Estimated by a model fitted to DFT

Formula, Space group, Case, Method, Remark, Result
"hafnon, HfSiO4", -, interstitially diffusing Fe in charge state +1, ML-estimated r2SCAN, -, migration energy 0.52 eV
low quartz (SiO2), -, S_O substitution beside Hf in place of one Si atom, ML-HSE06, shallow levels aren't counted, location of ε(+2/+1) above the valence band edge 1.23 eV
bulk 2H-MoS2, -, In on Mo's site next to Y on Mo's site, ML-estimated HSE06, -, binding energy for E_F pinned at mid-gap -0.53 eV
LiTaO3, -, "+1 state of diffusing Al interstitials, rhombohedral", ML-estimated r2SCAN, -, activation energy for migration 1.46 eV
cuprite red copper oxide, -, vanadium interstitial adjacent to a Sc dopant on a Cu site, estimated HSE06 hybrid DFT, -, binding energy (positive if they attract) (Sc_Cu(+2) + vanadium_i(+1) → Sc_Cu–vanadium_i(+3)) -0.73 eV
β-Si3N4, -, Zr occupying one Si site and a single O atom replacing N side by side, ML-HSE06, shallow levels aren't counted, +1/-1 ionization level above the VBM 3.73 eV
zinc-blende ZnS, -, Be_Zn-Re_Zn pair, ML-predicted HSE06, -, fixed-charge binding energy for Be_Zn(0) + Re_Zn(+2) → Be_Zn–Re_Zn(+2) 0.14 eV
HfO2, Pca21, nearest-neighbor pair of interstitial F and a S_O substitution, estimated HSE06, shallow levels aren't counted, transition level for +1/-1 relative to the VBM 2.52 eV
quartz-type GeO2, -, single Y atom replacing Ge and Ta on the Ge sublattice side by side, ML-estimated HSE06, -, Fermi-level-dependent binding energy at mid-gap 0.98 eV
"zircon, ZrSiO4", -, I_O substitution next to the oxygen vacancy, ML-HSE06, -, binding energy (positive if they attract) (I_O(+1) + v_O(+2) → I_O–v_O(+3)) 0.6 eV
4H-SiC, -, "vacancy-mediated vanadium diffusion on the carbon sublattice, 1+ charge state", ML-r2SCAN meta-GGA, -, migration barrier 5.08 eV
bixbyite Sc2O3, -, "Fe interstitial, q = 0", ML-predicted r2SCAN, -, energy barrier for diffusion (excluding formation) 0.92 eV